Machine-learning estimates, not calculations

[surrogate DFT-HSE06] c-In2O3, (C_O + Te_O) complex: pair binding energy (Fermi level at the host's own trapped hole's level, > 0 is attractive) = -4.28 eV
[surrogate DFT-HSE06] 4H-SiC in P63mc, (Na_C + Ti_Si) complex: pair binding energy ((Na_C–Ti_Si)^{2-} formed from Na_C^{2-} + Ti_Si^{0}, > 0 is attractive) = 1.05 eV
[ML-predicted DFT-HSE06] monoclinic HfO2 in P21/c, (Fe_Hf + Zr_Hf) complex: pair binding energy ((Fe_Hf–Zr_Hf)^{2-} formed from Fe_Hf^{2-} + Zr_Hf^{0}, > 0 is attractive) = 0.06 eV
[surrogate DFT-HSE06] low quartz (SiO2), (Li_Si + Cu_i) complex: pair binding energy ((Li_Si–Cu_i)^{+} formed from Li_Si^{0} + Cu_i^{+}, > 0 is attractive) = 3.36 eV
[ML-estimated DFT-HSE06] wurtzite GaN, (V_Ga + Ni_i) complex: pair binding energy ((V_Ga–Ni_i)^{2-} formed from V_Ga^{2-} + Ni_i^{0}, > 0 is attractive) = 3.29 eV
[ML-predicted DFT-HSE06] HfZrO4 in Pc, Li on Hf's site next to Si on Zr's site, an ordered alloy: pair binding energy (E_F = E_v + E_g/2, > 0 is attractive) = 0.72 eV
[estimated DFT-HSE06] rock-salt MgO, (Sc_Mg + Ni_i) complex: pair binding energy ((Sc_Mg–Ni_i)^{+} formed from Sc_Mg^{+} + Ni_i^{0}, > 0 is attractive) = 0.22 eV
[ML-predicted DFT-HSE06] monoclinic Ga2O3, (Se_O + Sn_Ga) complex: pair binding energy (E_F = E_v + E_g/2, > 0 is attractive) = -0.17 eV